Output of a DFT surrogate for real and hypothetical materials (not first-principles results):

a-Ni₅₀Zn₁₉Ge₃₁ | ML-r²SCAN (remark: a learned potential made the glass) | mass per unit volume: 8.01 g/cm3